Estimates, from a fitted model

Each compound, then its ML-estimated ΔH_f [eV atom⁻¹]
SZr<sub>2</sub> = -1.3
SrDy<sub>2</sub>Mo<sub>2</sub>O<sub>10</sub> = -2.9
CeN<sub>2</sub> = -1.3
Sn2AsF5 = -2.1
Al<sub>8</sub>Fe<sub>9</sub>Rh<sub>3</sub> = -0.45
YHo<sub>3</sub>O<sub>6</sub> = -3.9
LaF<sub>2</sub> = -3.9
CdHgI4 = -0.51